# Machine-learning estimates for known or invented materials (not first-principles results)

| Crystal | Symmetry | Theory | Predicted band gap [eV] |
|---|---|---|---|
| Sr2MgAg3As4 | No. 115 | ML-r2SCAN | 0.00 |
| C16H11OBr | P1 | ML-r2SCAN+rVV10 | 2.63 |